These calculated values have been blurred a little, so none is exact.

Note on a substitutional Fe impurity (Al or In site) at the In$_{0.5}$Al$_{0.5}$As/InP(001) interface (1.43×10¹⁴ per cm²): energy on the In site in the first atomic layer of InP relative to the main interface site with approximate DFT (r2SCAN) is 0.1 eV.
Approximate hybrid DFT (HSE06) | C in place of As at the interface of Al0.25Ga0.75As on GaAs(001) (1.56×10¹⁴ per cm²) | energy difference ΔE (As site in the bulk-like region of GaAs minus main interfacial site) | about 0.09 eV
The approximate DFT (r2SCAN) number for the site energy when replacing a host atom in the third silicon atomic layer, with the main interface site taken as zero of Tl in place of Ge or Si at the interface of Ge on Si(111) (1.95×10¹⁴ per cm²) is 0.25 eV.
Result for substitutional N on the As site at the Al$_{0.25}$Ga$_{0.75}$As/GaAs(001) interface (1.56×10¹⁴ per cm²), approximate DFT (r2SCAN) level, solute energy relative to the main interface site (substituted for As, second atomic layer on the GaAs side): 0.32 eV.
Method: approximate hybrid DFT (HSE06); property: energy difference ΔE (N site in the bulk-like region of GaN minus main interfacial site); structure: Se in place of N at the interface of AlN on GaN(0001) (2.85×10¹⁴ per cm²); value: 0.0 eV.
The table lists the approximate DFT (r2SCAN) energy on the Ge site in the first atomic layer of Si$_{0.75}$Ge$_{0.25}$ relative to the main interface site for a substitutional Se impurity (Ge or Si site) at the Si$_{0.75}$Ge$_{0.25}$-on-Si(110) interface (1.19×10¹⁴ per cm²) (remark: the alloy is an ordered stand-in) as about 0.0 eV.
Using approximate DFT (r2SCAN), we find that the energy difference ΔE (Ga site in the bulk-like region of GaAs minus main interfacial site) for a substitutional Ge impurity (Ga or In site) at the In$_{0.25}$Ga$_{0.75}$As/GaAs(001) interface (1.56×10¹⁴ per cm²) is 0.03 eV.
Approximate DFT (r2SCAN) energy on the Ga site in the fourth atomic layer of GaAs relative to the main interface site for B in place of Al or Ga at the interface of AlAs on GaAs(001) (1.56×10¹⁴ per cm²): about -0.1 eV.
Method: approximate DFT (r2SCAN); property: substitutional impurity energy in the first atomic plane of germanium, referenced to the principal interfacial site; structure: Be in place of Ge or Si at the interface of Ge on Si(110) (1.59×10¹⁴ per cm²); value: 0.3 eV.
